Approximate values from a learned model for possibly hypothetical materials.

We ran ML-r²SCAN+rVV10 on rhombohedral Zn8Bi4Se7S2O5 (R-3m) and found that its shear modulus is 26 GPa. When the Hg0.125Zn0.5Mg0.375S0.375Se0.625/In0.0625Ga0.9375As0.0625P0.9375 heterojunction, strained to Al0.375Ga0.625P (001) is calculated with ML-HSE06 + spin-orbit coupling (remark: this method failed a lab check), the conduction-band edge of In0.0625Ga0.9375As0.0625P0.9375 above that of Hg0.125Zn0.5Mg0.375S0.375Se0.625 is 0.4 eV.